Estimates, from a fitted model

Columns: ML-estimated formation enthalpy [eV/atom]; ML-estimated Debye temperature [K]; ML-estimated thermal conductivity κ [W m⁻¹ K⁻¹]; ML-estimated highest phonon frequency [cm^-1]; ML-estimated average volume per atom [Å³/atom]
magnesium metastannate (MgSnO₃): -2.44, 565, 11.5, 666, 11.13
BaAl₂As₂O₉: -2.57, 392, 2.29, 1023, 14.23
Al₅RhYb₂: -0.65, 350, 21.3, 353, 18.51
Zn2O6: -0.66, 411, 3.14, 1033, 11.35
Cr1.96As2.85P0.15: -0.28, 380, 2.76, 356, 15.91
NdHo₃S₆: -2.36, 283, 1.50, 342, 22.8
KFeSe₂O₈: -1.21, 312, 2.76, 946, 14.76
Cd2Si: 0.02, 273, 7.4, 208, 21.9
K₂Ag₄SbPd₂F₁₃: -1.84, 201, 0.55, 561, 15.72
AuCu₃Se₂ [C2/m]: -0.16, 180, 0.68, 242, 17.54
HoAgF₄: -3.27, 280, 1.41, 442, 13.86
VPRh₂: -0.71, 353, 4.61, 393, 13.03
F₆Li₂Si: -3.43, 468, 3.92, 772, 10.10
Bi₂Mg: -0.18, 135, 13.6, 175, 29.8
potassium metatitanate (K₂TiO₃): -2.69, 368, 2.32, 791, 16.61
Bi₂Ti₂O₅S₂: -2.00, 308, 1.46, 664, 15.18
Na₈SiTe₆: -0.91, 167, 0.77, 353, 30.9
SiB₄C₄: -0.20, 1167, 39.3, 1183, 8.34
CeTc: -0.14, 164, 11.7, 211, 22.3
MnCo: -0.15, 466, 56, 255, 11.82
Ag5Co2Ge2RbS9: -0.49, 226, 0.428, 418, 21.8
Ba₁.₅La₀.₀₀₁F₁.₅: -3.06, 216, 26.1, 177, 24.7
Rb₂SF₄: -2.44, 196, 0.73, 655, 20.1
Mn₆N₅.₂₃₈S₀.₁₆₂ [I4/mmm]: -0.41, 571, 16.3, 630, 9.84
HgH [I4/mmm]: 0.18, 113, 9.9, 1030, 16.05
SmTmO3: -3.87, 403, 2.19, 625, 14.10
arsenic(III) fluoride (AsF₃): -2.19, 186, 1.29, 686, 16.48
Zn₂BF₇: -2.82, 346, 2.22, 1063, 11.82
BaN: -0.64, 191, 1.80, 1009, 25.2
Br9Ce5Eu2 [Pnma]: -1.94, 159, 0.87, 192, 32.5
Ca₂Zr₆BCl₁₇: -2.12, 246, 1.42, 520, 24.3
aluminium monoiodide (AlI): -0.49, 172, 1.79, 284, 32.6